# Neural-network predictions for possibly hypothetical materials

When SrLaFe2O6 (space group R32) is calculated with ML-r2SCAN+U, the ω_p,min is 2.41 eV.
We ran ML-DFT (r2SCAN) on Ca4FeNi2Ge (space group P21/m) and found that its ω_p,min is 0.99 eV.
When Mg2PdH2 (space group I4/mmm) is calculated with ML-DFT (r2SCAN), the ω_p,min is 3.36 eV.
When Ca3Ti9In4Ga8 (space group P4/mmm) is calculated with ML-DFT (r2SCAN), the ω_p,min is 0.74 eV.
When Sc3Ni2IrIn3 (space group P-62m) is calculated with ML-DFT (r2SCAN), the ω_p,min is 3.03 eV.
We ran ML-r2SCAN+rVV10 on Ti3Ga6Sn12Bi4Pd2 (space group P42/mmc) and found that its ω_p,min is 2.23 eV.
When La5BiTe4 (space group I4/mmm) is calculated with ML-r2SCAN+rVV10, the ω_p,min is 3.89 eV.
We ran ML-DFT (r2SCAN) on ThZn2Sn2 (space group P4/nmm) and found that its ω_p,min is 2.07 eV.
When Ti4Pt3Ag (space group P4/mmm) is calculated with ML-DFT (r2SCAN), the ω_p,min is 3.75 eV.
When Pd3AgBi (space group Cm) is calculated with ML-DFT (r2SCAN), the ω_p,min is 3.88 eV.
We ran ML-DFT (r2SCAN) on Ti6MoRu (space group I4/mmm) and found that its ω_p,min is 2.67 eV.
When Pd6In2Ir (space group P-62m) is calculated with ML-DFT (r2SCAN), the ω_p,min is 3.49 eV.
We ran ML-DFT (r2SCAN) on AuSb6Se3S2 (space group C2/m) and found that its ω_p,min is 2.42 eV.
When Ca2YIr (space group P31m) is calculated with ML-DFT (r2SCAN), the ω_p,min is 2.42 eV.
When KCu6P2 (space group P4/mmm) is calculated with ML-DFT (r2SCAN), the ω_p,min is 2.45 eV.
When KPd2Cu3 (space group P6/mmm) is calculated with ML-DFT (r2SCAN), the ω_p,min is 4.42 eV.
When GdNi2Ge2 (space group I4/mmm) is calculated with ML-DFT (r2SCAN), the ω_p,min is 4.07 eV.
We ran ML-DFT (r2SCAN) on Sr3Mg10Zr5Ga3Ir6 (space group P3m1) and found that its ω_p,min is 1.33 eV.
We ran ML-DFT (r2SCAN) on Ca3Nb4V8Se24 (space group P3) and found that its ω_p,min is 0.20 eV.
We ran ML-DFT (r2SCAN) on SrCoCuGa2 (space group Cmcm) and found that its ω_p,min is 1.71 eV.
When Zr2U8Te4As3S3N (space group P-1) is calculated with ML-DFT (r2SCAN), the ω_p,min is 0.57 eV.
When CaHg4 (space group I4/m) is calculated with ML-DFT (r2SCAN), the ω_p,min is 5.53 eV.
When Cu5NiSeS5 (space group R-3m) is calculated with ML-DFT (r2SCAN), the ω_p,min is 1.80 eV.
We ran ML-DFT (r2SCAN) on Mg3Pt4Zn2 (space group C2/m) and found that its ω_p,min is 4.97 eV.
When TeRh6Au (space group P4/mmm) is calculated with ML-DFT (r2SCAN), the ω_p,min is 4.15 eV.
We ran ML-DFT (r2SCAN) on Nb3MgAs4 (space group P3m1) and found that its ω_p,min is 1.69 eV.
We ran ML-DFT (r2SCAN) on Mg13Ca3 (space group Amm2) and found that its ω_p,min is 4.54 eV.
When NH4AgBr3 (space group P-4m2) is calculated with ML-DFT (r2SCAN), the ω_p,min is 2.99 eV.
When CaRh4In2 (space group P42/mnm) is calculated with ML-DFT (r2SCAN), the ω_p,min is 2.78 eV.
When K2Cu5Te5 (space group Cmcm) is calculated with ML-r2SCAN+rVV10, the ω_p,min is 0.57 eV.
We ran ML-DFT (r2SCAN) on Ba6Ga2Sn (space group Imm2) and found that its ω_p,min is 0.81 eV.
We ran ML-DFT (r2SCAN) on BaMg2Cr12Ga6 (space group Cmcm) and found that its ω_p,min is 0.80 eV.